Surrogate-model predictions

Formula	Functional	Remark	Work of separation [J/m²]
Sr(001) on Ta2O5(100) (B-type pentoxide structure)	ML-estimated r²SCAN+rVV10	this method failed a lab check: a work of adhesion's change between two substrates	1.3
orthorhombic ZrSi (010) deposited on fcc Cu (110)	ML-estimated r²SCAN+rVV10	-	2.8
tetragonal Zr5Te4 (110) deposited on orthorhombic Sb2S3 (101)	ML-estimated r²SCAN+rVV10	this method failed a lab check: work of separation	0.9
trigonal GaPO4 (0001) deposited on trigonal Ag2BaS2 (0001)	ML-estimated r²SCAN+rVV10	-	0.6